# Properties predicted by machine learning

trigonal MgBe2N2 (0001)/rhombohedral CuRhO2 (10-11), lattice match 2
functional: ML-r2SCAN+rVV10 with HSE06 band edges
valence band offset (film relative to the substrate): -0.06 eV

PdIrNb2 (P4/mmm)
functional: ML-DFT (r2SCAN)
plasma frequency: 6.82 eV

trigonal CaMg2Bi2 (10-11) grown on β-Mg2V2O7 (001)
functional: ML-r2SCAN+rVV10
remark: this method failed a lab check
work of separation: 0.75 J m⁻²

amorphous (SiO2)0.621(SrO)0.242(Y2O3)0.053(MgO)0.084
functional: ML-DFT (r2SCAN)
remark: a learned potential made the glass
predicted Eg including tail states: 4.48 eV

Zr3SiO8 (P1)
functional: ML-DFT (r2SCAN)
remark: without LO-TO splitting
highest phonon wavenumber at q = 0 (without LO–TO splitting): 890 cm^-1

ZrLa2O5 (Pnma)
functional: ML-r2SCAN+rVV10
shear modulus of elasticity: 60 GPa

SnZrPd4Sc2 (P-3m1), Pd vacancy (V_{Pd}) diffusion, path: the easiest
functional: ML-r2SCAN on a learned potential's paths
migration barrier Em: 1.22 eV

β′-NbRu (110)/rhombohedral RbYS2 (10-14) contact
functional: ML-r2SCAN+rVV10 with HSE06 band edges
remark: this method failed a lab check
Schottky barrier to the conduction band: 0.50 eV

Sn2Ni6Sc3La10 (Cm)
functional: ML-DFT (r2SCAN)
room-temperature resistivity: 269 μΩ cm

amorphous As15Ge30Se55
functional: ML-r2SCAN with HSE06's shift
remark: a learned potential made the glass; this method failed a lab check
predicted optical band gap Eg from the Tauc plot: 1.33 eV

PdSeO4 (C2/c), Cl on O's site
functional: ML-hybrid DFT (HSE06)
remark: further charges may be stable
charge-state transition level (1+/0) referenced to the VBM: 0.47 eV

RuAl (110)–monolayer PtSe2 interface
functional: ML-r2SCAN+rVV10
Wad (unrelaxed): 1.81 J m⁻²

ReCs2H9 (P-62m)
functional: ML-DFT (r2SCAN)
ΔEf: -0.30 eV/atom

Pt (001)/rutile-structured SiO2 (100)
functional: ML-r2SCAN+rVV10 with HSE06 band edges
Schottky barrier to the conduction band: 3.17 eV

amorphous Hf20Ge26Se54 (at.%)
functional: ML-r2SCAN+rVV10
remark: a learned potential made the glass
elastic modulus (E): 36.0 GPa

Fd-3m MgAl2O4(111) on Fm-3m BaF2(111)
functional: ML-r2SCAN+rVV10 with HSE06 band edges
valence band offset (film relative to the substrate): 3.03 eV

InAlTe3 (Cc), (010) surface, from the bulk band edges
functional: ML-hybrid DFT (HSE06)
ionization potential (IP): 5.41 eV

Co77Zr9Si14 glass (at.%)
functional: ML-DFT (r2SCAN)
remark: a learned potential made the glass
mass density ρm: 8.02 g cm⁻³

CuSe3O10 (P-1)
functional: ML-DFT (r2SCAN)
remark: without LO-TO splitting
highest phonon wavenumber at q = 0 (without LO–TO splitting): 999 cm^-1

Ti4V2Si5 (Ibam)
functional: ML-DFT (r2SCAN)
bulk modulus K: 165 GPa

HfLi2O3 (P6322)
functional: ML-DFT (r2SCAN)
predicted E_gap: 5.09 eV

O2CoIn (111) (Fm-3m)
functional: ML-r2SCAN+rVV10
γ_surf: 1.05 J m⁻²

amorphous Se54B46 oxynitride with 19% N
functional: ML-r2SCAN+rVV10
remark: a learned potential made the glass
mass density ρm: 3.54 g cm⁻³

Pt2Mg8Ge (110) (Immm)
functional: ML-RPBE
nitrogen adsorption energy calculated with the RPBE functional: -0.05 eV

BeWO4 (I41/amd)
functional: ML-DD-RSH-CAM with spin-orbit coupling
predicted E_gap: 4.31 eV

Fm-3m CeO2(110) on R-3m RbTbS2(10-14)
functional: ML-r2SCAN+rVV10
remark: this method failed a lab check
work of separation: 1.11 J m⁻²

AlMo2C (20-21) (P63/mmc)
functional: ML-DFT (r2SCAN)
γ_surf: 2.14 J m⁻²

ZnCa2N2 (C2/m)
functional: ML-DFT (r2SCAN)
mh*: 1.24 mₑ

InBO3 (R-3c), substitutional Pm on the In site (Pm_{In}), defect formation energy minimized over growth conditions
functional: ML-r2SCAN with HSE06 band edges
remark: further charges may be stable
midgap formation energy: 0.72 eV

c-BN (001)/PdSn3 interface
functional: ML-DFT (r2SCAN)
interface energy per unit area: 4.64 J m⁻²

HgZnEu2SrCs2 (Cmcm)
functional: ML-r2SCAN+rVV10
predicted E_gap: 0.00 eV

WTl4O5 (I4/m)
functional: ML-hybrid DFT (HSE06)
ε(0): 37.1